Machine-learning estimates, not calculations

Crystal; Symmetry; Case; Functional; Remark; Result
cubic BAs; F-43m, #216; Ru interstitial migration, zinc-blende, 1+ charge state; ML-predicted r2SCAN; -; migration barrier 1.85 eV
4H-SiC; -; Pd_Si-Siᵢ pair; ML-HSE06; -; binding energy (positive if they attract) (Pd_Si(-1) + Si_i(0) → Pd_Si–Si_i(-1)) 2.5 eV
AlN; -; Hf_Al-K_Al pair; ML-predicted HSE06; shallow levels aren't counted; transition level above valence band (+2/+1) 0.2 eV
ceria (CeO₂); -; W_Ce-Zn_Ce pair; ML-predicted HSE06; shallow levels aren't counted; transition level above valence band (+2/0) 0.83 eV
orthorhombic Si₂N₂O; Cmc2₁, #36; N-vacancy-assisted migration of N-site C, orthorhombic, neutral charge state; estimated r2SCAN; -; migration barrier 4.58 eV
diamond (C); -; Ag_C-P_C pair; surrogate HSE06; -; binding energy (positive if they attract) (between neutral defects) 5.08 eV
ZnTe; -; Te-vacancy-assisted migration of Te-site O, 2+ charge state; estimated r2SCAN; -; migration barrier 1.56 eV
alpha-quartz SiO2; P3221; Te on O's site next to interstitial F; ML-HSE06; shallow levels aren't counted; transition level above valence band (+3/+2) 0.16 eV
rhombohedral LaAlO₃; R-3c, #167; Ca_Al-Cuᵢ pair; surrogate HSE06; shallow levels aren't counted; transition level above valence band (+4/+3) 0.06 eV
rutile TiO₂; P4₂/mnm, #136; Ca_Ti-S_O pair; surrogate HSE06; -; binding energy (positive if they attract) (Ca_Ti(-2) + S_O(+8) → Ca_Ti–S_O(+6)) 1.21 eV
alpha-Al₂O₃; R-3c, #167; P_Al-Se_O pair; surrogate HSE06; -; binding energy (positive if they attract) (Fermi level at the valence band's top) -1.36 eV
Si; -; Pt_Si-Mnᵢ pair; ML-predicted HSE06; -; binding energy (positive if they attract) (Pt_Si(0) + Mn_i(+2) → Pt_Si–Mn_i(+2)) 0.9 eV
α-quartz GeO₂; -; P_Ge-W_Ge pair; surrogate HSE06; -; binding energy (positive if they attract) (P_Ge(+1) + W_Ge(0) → P_Ge–W_Ge(+1)) 0.42 eV
cubic BN; F-43m, #216; B-vacancy-assisted migration of B-site La, zinc-blende, 3- charge state; surrogate r2SCAN; -; migration barrier 3.84 eV
monoclinic HfO₂; -; Re_Hf-Hᵢ pair; ML-HSE06; -; binding energy (positive if they attract) (Re_Hf(+1) + H_i(+1) → Re_Hf–H_i(+2)) -0.15 eV
wurtzite GaN; P63mc; S on N's site next to interstitial Cl; surrogate HSE06; shallow levels aren't counted; transition level below conduction band (+2/+1) 1.38 eV
antiferrodistortive SrTiO₃; -; In_Ti-Sr_Ti pair; surrogate HSE06; -; binding energy (positive if they attract) (In_Ti(-1) + Sr_Ti(+1) → In_Ti–Sr_Ti(0)) 0.06 eV
rutile SnO2; P42/mnm; N on O's site next to Zr on Sn's site; ML-HSE06; -; binding energy (positive if they attract) (Fermi level at the valence band's top) 0.42 eV
bixbyite In₂O₃; -; Zn_In-Va_In pair; ML-estimated HSE06; -; binding energy (positive if they attract) (Zn_In(-1) + v_In(-3) → Zn_In–v_In(-4)) -0.97 eV
monoclinic InGaZnO₄; P2/m, #10; Nb_Zn-Ta_Zn pair, an ordered alloy; ML-estimated HSE06; -; binding energy (positive if they attract) (Nb_Zn(+1) + Ta_Zn(+1) → Nb_Zn–Ta_Zn(+2)) -0.08 eV
hexagonal WS₂; P6₃/mmc, #194; Ge interstitial migration, bulk 2H, 2- charge state; ML-HSE06; -; migration barrier 1.13 eV
tetragonal SnO; P4/nmm, #129; O-vacancy-assisted migration of O-site S, tetragonal, neutral charge state; ML-predicted r2SCAN; -; migration barrier 2.51 eV
MgO; -; Be_Mg-F_O pair; surrogate HSE06; -; binding energy (positive if they attract) (between neutral defects) 1.33 eV
InP; -; B_In-Oᵢ pair; estimated HSE06; -; binding energy (positive if they attract) (B_In(0) + O_i(0) → B_In–O_i(0)) 0.45 eV